Estimates, from a fitted model

Columns: ML-estimated highest Raman-active frequency [cm⁻¹]; ML-estimated linear thermal expansion coefficient [ppm/°C]; ML-estimated bulk modulus B [GPa]
K<sub>0.96</sub>Ag<sub>0.04</sub>HS: 2454, 28.1, 14.5
K<sub>4</sub>O<sub>4</sub>Se: 703, 33.9, 28.3
LuGaO3 [Pnma]: 694, 8.6, 195
Li0.3N0.7B3: 1289, 7.5, 168
Ba<sub>3</sub>HgNb<sub>2</sub>O<sub>9</sub>: 815, 9.9, 125
K2LiSc0.95Cr0.05F6: 538, 23.7, 48.4
TbGa<sub>2</sub>Pd: 233, 14.3, 100
BaHfZn3Sn3F24: 665, 16.0, 32.7
CuH4Pb2Br2O4: 3055, 17.9, 28.9
SnNaMn2: 242, 22.9, 44.9
CdTe<sub>0.17</sub>Se<sub>0.83</sub>: 194, 4.0, 51
In<sub>0.95</sub>Li<sub>0.05</sub>S: 331, 14.5, 40.7
Cs<sub>0.98</sub>Rb<sub>0.02</sub>Cl: 108, 48.3, 18.0
Al<sub>0.51</sub>Ga<sub>0.49</sub>P: 441, 4.4, 88
Nb<sub>2</sub>Cl<sub>3</sub>O<sub>2</sub>: 734, 14.9, 44.0
Bi0.8As0.2Se: 190, 16.9, 46.1
CaSi2(TlO4)2: 959, 8.5, 107
ZrNbSb: 244, 9.2, 123
SrH<sub>8</sub>S<sub>5</sub>: 2791, 22.2, 13.9